Properties predicted by machine learning (not calculations)

| Crystal | Symmetry | Case | Method | Result |
|---|---|---|---|---|
| F4 In1 | P4_2/nnm | - | ML-r²SCAN+rVV10 | cohesive energy 3.4 eV/atom |
| Mg3 P1 Sb1 | P6_3cm | - | ML-r²SCAN+rVV10 | universal anisotropy index 0.19 |
| Co1 F6 Sn1 Zn1 | P312 | - | ML-r²SCAN+U and HSE06 | largest thickness coupling k2 0.9 % |
| Ta2Zr2Co2In5 | P2/m | - | ML-r2SCAN | cohesive energy 4.7 eV/atom |
| LuGa3O6 | C2/c | - | ML-r²SCAN+SOC | valence spin splitting coefficient α 0.000 eV Å |
| ZrNb2SnBi2O12 | P21/c | - | ML-r2SCAN | mean sound speed 3.4 km/s |
| B6 Nd2 O13 Zn1 | P2/c | at T = 300 K | ML-r2SCAN | heat capacity weighted anharmonic linewidth percent of frequency 1.4 |
| CsAcSiSe4 | P21 | - | ML-r²SCAN+rVV10 | isochoric specific heat at 298 K 0.24 J/(g K) |